Estimates, from a fitted model

Table. ML-estimated volume per atom [Å³ per atom].
Ru2Sr5Cl2O9 | 16.8
PdMg3Eu4Sr4O15 | 13.4
NbZr3Mg3Na3F26 | 13.5
MnRb3PCO7 | 15.8
Rh3EuGe2 | 17.1
Cs2MnNiClF7 | 18.3
LaSr2SbO6 | 14.9
BiP2H6NS6 | 17.0
Nd7Li8Si10 | 19.6
RbInN4H8 | 11.2
CaH6Mn2O11 | 10.5
CsF3Li | 16.8
NiCs3F5 | 22
KTaHg3O6 [R-3c] | 16.2
NiSrAsF [P4/nmm] | 17.7
IrNa [P-6m2] | 18.1
GaNaF4 | 12.5
Ga2AlMn [Fm-3m] | 15.0
Ca3B2F12 | 13.0
CoHo19S2N4AgO4 | 19.4
Co0.99Ni0.01I2 | 31
NiGeSe | 16.2
Bi8Rb2O13 [P21/m] | 18.6
ZnH8C2S2O6 | 10.5